Properties predicted by machine learning for known or invented materials (not simulated directly)

ML-r²SCAN with HSE06's shift run on amorphous zirconium silicon oxide (Si/(Zr+Si) = 0.16) (remark: a learned potential made the glass; this method failed a lab check) finished: estimated Tauc-plot optical bandgap = 5.2 eV
an ML model of a dielectric-dependent hybrid + spin-orbit coupling run on La₀.₅Y₀.₅InO₃/CaTiO₃, strained to Sr₀.₅Pb₀.₅SnO₃ (001) (remark: this method failed a lab check) finished: valence band offset of La₀.₅Y₀.₅InO₃ with respect to CaTiO₃ = -0.1 eV
ML-DFT-r2SCAN run on MgGa₅N₆(21̄1̄1) (space group P31m) finished: γ_surf = 1.6 J m-2
an ML model of a learned potential run on a-Si-Ti-O-N (cation ratio Si:Ti = 53:47, N/(N+O) = 0.23) finished: mass density = 3.2 g/cc
ML-DFT-r2SCAN run on Lu₆SeS₄(111̄) (space group C2/m) finished: γ_surf = 0.9 J m-2
ML-r²SCAN+rVV10 with HSE06 band edges run on 1L-ZrSe₂ contacted by ZrSiTe (remark: this method failed a lab check) finished: Schottky barrier to the conduction band = 0.3 eV
ML-DFT-r2SCAN run on Ba3ScB9O18 (space group P21/m) finished: effective mass of holes = 11 mₑ
ML-DFT-r2SCAN run on WMo₂C₃(101̄0) (space group P6̄2m) finished: CO adsorption energy (r2SCAN) = -2.6 eV
ML-r²SCAN+rVV10 run on Na4TlSbCl12 (space group P4/mmm) finished: estimated VBM–CBM gap = 1.3 eV
an ML model of the study of a defect (r²SCAN+rVV10, against HSE06's band edges, with one trapped carrier's self-interaction removed) run on AgMgSeI (space group Pca2₁), Cu_{Mg} (remark: further charges may be stable) finished: mid-gap defect formation energy in the most favourable chemical-potential limit = 0.5 eV
ML-DFT-r2SCAN run on Zn₇NiGe₈O₂₄ (space group Cmc2₁) finished: bulk modulus K = 195 GPa
ML-DFT-HSE06 run on NdEuCuTe₃ (space group Pnma) (remark: 4f levels left out) finished: estimated VBM–CBM gap = 1.0 eV
ML-DFT-r2SCAN run on TiV₂MoZn₂C₂ (space group P3m1) finished: enthalpy of formation = -0.4 eV atom⁻¹
ML-DFT-r2SCAN run on Au3Sr on amorphous ZrO2 (remark: a learned potential made the glass) finished: unrelaxed work of separation = 1.6 J m-2
an ML model of a dielectric-dependent hybrid + spin-orbit coupling run on KTaO₃/SrSn₀.₂₅Ti₀.₇₅O₃, strained to PrScO₃ (001) (remark: this method failed a lab check) finished: valence band offset of KTaO₃ with respect to SrSn₀.₂₅Ti₀.₇₅O₃ = -0.1 eV
ML-r²SCAN with HSE06 band edges run on BaSi4O9 (space group P-6c2), N on O's site, in the growth that favours it most (remark: further charges may be stable) finished: E_form (EF at midgap) = 1.5 eV